Machine-learning estimates, not calculations

compound	symmetry	case	theory	binding energy (positive if they attract) (In_Hf(-1) + Si_O(0) → In_Hf–Si_O(-1)) [eV]
monoclinic HfO2	P21/c	In on Hf's site next to Si on O's site	ML-HSE	0.64